Estimates, from a fitted model

plutonium dihydride (PuH2) shows an ML-estimated formation energy of around -0.64 eV atom⁻¹.